Estimates for ideal, clean interfaces

| formula | functional | work of separation [J/m²] |
|---|---|---|
| AuSn (10-10)/Ti$_6$O (10-10) | ML-estimated r2SCAN+rVV10 | 3.25 |
| LuIr$_2$ (111)/CoGa (111) | ML-estimated r2SCAN+rVV10 | 4.08 |